Machine-learning estimates, not calculations

We ran surrogate hybrid DFT (HSE06) on a B–N defect pair (B_{Hf}–N_{O}) in baddeleyite-type HfO2 (remark: shallow levels aren't counted) and found that its (5+/4+) charge transition level above the VBM is 0.49 eV.
When a N dopant on an O site paired with a vanadium interstitial in monoclinic ZrO2 is calculated with surrogate hybrid DFT (HSE06) (remark: shallow levels aren't counted), the acceptor ionization energy (0/−) is 4.46 eV.
When a Lu–vacancy defect pair (Lu_{Si}–V_{Si}) in α-quartz SiO2 (P3221) is calculated with ML-estimated hybrid DFT (HSE06) (remark: shallow levels aren't counted), the (+/0) charge transition level above the VBM is 1.23 eV.
When a vacancy–Mn defect pair (V_{Si}–Mn_{i}) in zinc blende Si0.5Ge0.5 (long-range-ordered alloy) is calculated with ML-predicted hybrid DFT (HSE06) (remark: shallow levels aren't counted), the (+/0) charge transition level above the VBM is 0.14 eV.
We ran estimated hybrid DFT (HSE06) on a W–vacancy defect pair (W_{Al}–V_{Al}) in wurtzite AlN (P63mc) (remark: shallow levels aren't counted) and found that its acceptor ionization energy (0/−) is 2.97 eV.
When a K interstitial paired with a vanadium interstitial in cubic C (Fd-3m) is calculated with ML-hybrid DFT (HSE06) (remark: shallow levels aren't counted), the (+/0) charge transition level above the VBM is 3.4 eV.
We ran estimated hybrid DFT (HSE06) on a Zn–F defect pair (Zn_{Ga}–F_{i}) in monoclinic Ga2O3 (remark: shallow levels aren't counted) and found that its (+/0) charge transition level above the VBM is 0.51 eV.
When Be on Si's site next to O on Si's site in 4H-SiC (P63mc) is calculated with ML-estimated hybrid DFT (HSE06) (remark: shallow levels aren't counted), the acceptor ionization energy (0/−) is 1.58 eV.
We ran ML-hybrid DFT (HSE06) on a Fe–Ni defect pair (Fe_{Ga}–Ni_{i}) in wurtzite GaN (remark: shallow levels aren't counted) and found that its (2+/+) charge transition level above the VBM is 0.53 eV.